Calculated results with some random noise added

According to approximate HSE06, Si replacing a Hf atom paired with a Ta_Hf substitution in polar orthorhombic HfO2 has a binding energy with pair and constituents neutral of 0.07 eV.

According to approximate HSE06, Te at a site normally held by Si paired with the Ge-on-Si substitution at nearest-neighbour distance in silicon has a binding energy for Ge_Si(0) + Te_Si(+2) → Ge_Si–Te_Si(+2) of 0.27 eV.

At the approximate HSE06 level, a nearest-neighbor pair of zinc substituting for aluminum and chlorine substituting for oxygen in corundum (Al2O3) shows a reaction energy gain for Cl_O(+1) + Zn_Al(-1) → Cl_O–Zn_Al(0) of 0.73 eV.

At the approximate HSE06 level, the Cl_S-V_S complex in zinc-blende ZnS (remark: the host may rearrange around Cl_S–v_S(0)) shows a charge-neutral pair binding energy of 0.93 eV.